Surrogate-model predictions

zinc-blende indium monophosphide, vacancy-mediated Mn diffusion on the In sublattice, 2- charge state by ML-DFT-HSE06 → migration barrier 1.95 eV
zinc-blende gallium(III) antimonide, vacancy-mediated Zr diffusion on the Ga sublattice, 4- charge state by ML-estimated DFT-HSE06 → migration barrier 2.08 eV
Y3Al5O12 (space group Ia-3d), Sn migration by the interstitial mechanism, garnet, charge +4 by ML-estimated DFT-r2SCAN → migration barrier 1.51 eV
zinc-blende ZnS, vacancy–Mn defect pair (v_Zn–Mn_Zn) by estimated DFT-HSE06 → binding energy Eb for EF = Ev + Eg/2 (energy cost of separating the pair) 0.15 eV
diamond-cubic germanium, Si–Ni defect pair (Si_Ge–Ni_Ge) by estimated DFT-HSE06 (remark: shallow levels aren't counted) → (0/2−) level's depth below the conduction band minimum 0.34 eV
β-Ga2O3 (space group C2/m), Fe on Ga's site next to Ti on Ga's site by ML-DFT-HSE06 → binding energy Eb for EF = Ev + Eg/2 (energy cost of separating the pair) 0.05 eV
calcium difluoride (CaF₂) (space group Fm3̄m), Li–Be defect pair (Liᵢ–Be_Ca) by ML-predicted DFT-HSE06 (remark: shallow levels aren't counted) → (2+/+) level relative to the valence band maximum 0.85 eV
hafnium zirconate (HfZrO₄) (space group Pc), Co–Ga defect pair (Coᵢ–Ga_Hf), ordered alloy by estimated DFT-HSE06 (remark: shallow levels aren't counted) → (4+/3+) level relative to the valence band maximum 0.5 eV
rhombohedral perovskite lanthanum aluminium oxide, W–N defect pair (W_La–N_O) by ML-DFT-HSE06 → binding energy Eb for N_O (q = -1) + W_La (q = 0) → (N_O–W_La) (q = -1) (energy cost of separating the pair) 0.62 eV
carbon (C) (space group Fd3̄m), Ni–N defect pair (Niᵢ–Nᵢ) by ML-DFT-HSE06 (remark: shallow levels aren't counted) → (+/0) level relative to the valence band maximum 1.91 eV
bixbyite In2O3 (space group Ia-3), Nb on In's site next to interstitial N by ML-predicted DFT-HSE06 → binding energy Eb for Nb_In (q = +2) + Nᵢ (q = +1) → (Nb_In–Nᵢ) (q = +3) (energy cost of separating the pair) -0.37 eV
zinc-blende GaAs (space group F-43m), Sr on Ga's site next to interstitial F by ML-estimated DFT-HSE06 → binding energy Eb for Sr_Ga (q = -1) + Fᵢ (q = -1) → (Sr_Ga–Fᵢ) (q = -2) (energy cost of separating the pair) 0.2 eV
cuprite red copper oxide, H–Ta defect pair (Hᵢ–Ta_Cu) by ML-predicted DFT-HSE06 → binding energy Eb for Ta_Cu (q = +1) + Hᵢ (q = 0) → (Ta_Cu–Hᵢ) (q = +1) (energy cost of separating the pair) 1.36 eV
low quartz (silicon(IV) oxide), Se–Hf defect pair (Se_O–Hf_Si) by surrogate DFT-HSE06 (remark: shallow levels aren't counted) → (2+/+) level relative to the valence band maximum 1.34 eV
3C-carborundum, Co–O defect pair (Coᵢ–O_C) by estimated DFT-HSE06 → binding energy Eb for O_C (q = +1) + Coᵢ (q = +1) → (O_C–Coᵢ) (q = +2) (energy cost of separating the pair) 0.01 eV
diamond cubic elemental silicon, Co–Pd defect pair (Coᵢ–Pd_Si) by surrogate DFT-HSE06 → binding energy Eb for Pd_Si (q = -1) + Coᵢ (q = 0) → (Pd_Si–Coᵢ) (q = -1) (energy cost of separating the pair) 1.17 eV
zinc-blende ZnSe (space group F-43m), As on Zn's site next to C on Se's site by ML-DFT-HSE06 → binding energy Eb for As_Zn (q = +1) + C_Se (q = -2) → (As_Zn–C_Se) (q = -1) (energy cost of separating the pair) 1.5 eV
alpha-aluminum(III) oxide (space group R3̄c), Sn–Na defect pair (Sn_Al–Na_Al) by ML-estimated DFT-HSE06 (remark: shallow levels aren't counted) → (+/0) level relative to the valence band maximum 0.87 eV
2H-moly disulfide, Zr–O defect pair (Zr_Mo–O_S) by ML-predicted DFT-HSE06 → binding energy Eb for O_S (q = 0) + Zr_Mo (q = -2) → (O_S–Zr_Mo) (q = -2) (energy cost of separating the pair) 0.38 eV
zinc-blende CdTe (space group F-43m), F on Te's site next to interstitial N by ML-estimated DFT-HSE06 → binding energy Eb for neutral pair from neutral constituents (energy cost of separating the pair) 2.14 eV
hexagonal boron nitride, Sb–B defect pair (Sb_B–B_N) by ML-predicted DFT-HSE06 → binding energy Eb for B_N (q = 0) + Sb_B (q = +2) → (B_N–Sb_B) (q = +2) (energy cost of separating the pair) 2.47 eV
zircon-type ZrSiO₄, vacancy–C defect pair (v_O–C_Zr) by ML-estimated DFT-HSE06 (remark: shallow levels aren't counted) → (0/−) level relative to the valence band maximum 4.61 eV
InGaZnO4 (space group P2/m), Mg on In's site next to W on Zn's site, an ordered alloy by ML-predicted DFT-HSE06 → binding energy Eb for Mg_In (q = -1) + W_Zn (q = +2) → (Mg_In–W_Zn) (q = +1) (energy cost of separating the pair) 0.6 eV
wurtzite GaN (space group P63mc), Cl on N's site next to Cl on N's site by ML-DFT-HSE06 → binding energy Eb for Cl_N (q = +2) + Cl_N (q = +2) → (Cl_N–Cl_N) (q = +4) (energy cost of separating the pair) -1.54 eV